Q: What does ML-r²SCAN+rVV10 give for B39.7Al4.4O35.2N20.7 glass (remark: a learned potential made the glass)?
A: The modulus of elasticity is 76 GPa.

Q: What does ML-r²SCAN+rVV10 give for silicon-tellurium-sulfur glass (10 at.% Si, 64 at.% Te and 26 at.% S) (remark: a learned potential made the glass)?
A: The modulus of elasticity is 17.6 GPa.

Q: What does ML-r²SCAN+rVV10 give for gallium-germanium-antimony-tellurium glass (7 at.% Ga, 14 at.% Ge, 6 at.% Sb and 73 at.% Te) (remark: a learned potential made the glass)?
A: The modulus of elasticity is 21.3 GPa.

Task: estimate the ML-r²SCAN+rVV10 result for amorphous Ag oxide (remark: a learned potential made the glass).
Answer: modulus of elasticity 55 GPa

Q: What does ML-r²SCAN+rVV10 give for amorphous B44H46Si10 at 1.976 g/cm³ (remark: a learned potential made the glass)?
A: The modulus of elasticity is 139 GPa.

Task: estimate the ML-r²SCAN+rVV10 result for amorphous Hf70Ni30 oxynitride with 5% N (remark: a learned potential made the glass).
Answer: modulus of elasticity 144 GPa

Q: What does ML-r²SCAN+rVV10 give for amorphous Ba96Hf4 oxide (remark: a learned potential made the glass)?
A: The modulus of elasticity is 37.3 GPa.

Task: estimate the ML-r²SCAN+rVV10 result for Si-Ca-O glass (cation ratio Si:Ca = 73:27) (remark: a learned potential made the glass).
Answer: modulus of elasticity 66 GPa

Task: estimate the ML-r²SCAN+rVV10 result for tin-germanium-tellurium-selenium glass (5 at.% Sn, 18 at.% Ge, 34 at.% Te and 43 at.% Se) (remark: a learned potential made the glass).
Answer: modulus of elasticity 17.2 GPa

Task: estimate the ML-r²SCAN+rVV10 result for indium-boron-hydrogen glass (11 at.% In, 61 at.% B and 28 at.% H, mass density 1.876 g cm⁻³) (remark: a learned potential made the glass).
Answer: modulus of elasticity 119 GPa

Task: estimate the ML-r²SCAN+rVV10 result for Al33.1Zr8.8O39.5N18.6 glass (remark: a learned potential made the glass).
Answer: modulus of elasticity 169 GPa

Q: What does ML-r²SCAN+rVV10 give for Ga/Zn-doped SnO2 glass (10 cation % Ga and 6 cation % Zn) (remark: a learned potential made the glass)?
A: The modulus of elasticity is 128 GPa.

Task: estimate the ML-r²SCAN+rVV10 result for amorphous Al48Ca26Zn26 oxide (remark: a learned potential made the glass).
Answer: modulus of elasticity 97 GPa

Task: estimate the ML-r²SCAN+rVV10 result for Na-doped Bi2O3 glass (16 cation % Na) (remark: a learned potential made the glass).
Answer: modulus of elasticity 37.7 GPa

Task: estimate the ML-r²SCAN+rVV10 result for Si0.375C0.216N0.409:H glass (12 at.% H, mass density 2.643 g cm⁻³) (remark: a learned potential made the glass).
Answer: modulus of elasticity 212 GPa

Task: estimate the ML-r²SCAN+rVV10 result for amorphous Ge29Se49S22 (remark: a learned potential made the glass).
Answer: modulus of elasticity 13.7 GPa

Q: What does ML-r²SCAN+rVV10 give for amorphous Mg53Si41Ge6 oxide (remark: a learned potential made the glass)?
A: The modulus of elasticity is 100 GPa.

Q: What does ML-r²SCAN+rVV10 give for Si-Al-B-Ge-O glass (cation ratio Si:Al:B:Ge = 32:25:22:21) (remark: a learned potential made the glass)?
A: The modulus of elasticity is 58 GPa.

Task: estimate the ML-r²SCAN+rVV10 result for gallium-arsenic-tellurium-selenium glass (20 at.% Ga, 15 at.% As, 31 at.% Te and 34 at.% Se) (remark: a learned potential made the glass).
Answer: modulus of elasticity 22.7 GPa

Task: estimate the ML-r²SCAN+rVV10 result for (Al0.37La0.33Ga0.3)2O3 glass (remark: a learned potential made the glass).
Answer: modulus of elasticity 96 GPa

Q: What does ML-r²SCAN give for amorphous W88Ti12 (remark: a learned potential made the glass; the modulus is about 15% above a fully relaxed glass's)?
A: The modulus of elasticity is 210 GPa.

Q: What does ML-r²SCAN+rVV10 give for amorphous Si43B39Na10Al8 oxide (remark: a learned potential made the glass)?
A: The modulus of elasticity is 45.5 GPa.

Q: What does ML-r²SCAN+rVV10 give for amorphous Si43Te57 (remark: a learned potential made the glass)?
A: The modulus of elasticity is 22.5 GPa.

Q: What does ML-r²SCAN+rVV10 give for indium-silicon-tellurium glass (13 at.% In, 14 at.% Si and 73 at.% Te) (remark: a learned potential made the glass)?
A: The modulus of elasticity is 19.5 GPa.